ML-HSE06 hybrid DFT predicts that amorphous Ge28As7S65 (remark: a learned potential made the glass) has a predicted Eg (without band tails) of 3.00 eV.

ML-r2SCAN+rVV10 predicts that C6H2CsI3O7 (No. 11) has a bulk modulus B of 17.1 GPa.

ML-HSE06 hybrid DFT gives ZnSc5GaAl4O16 (C2/m) a predicted band-gap energy of 5.09 eV.

ML-r2SCAN+rVV10 gives a-SiTaOxNy (Si:Ta = 51:49, O:N = 40:60) (remark: a learned potential made the glass) a formation energy relative to the pure elements of -1.82 eV per atom.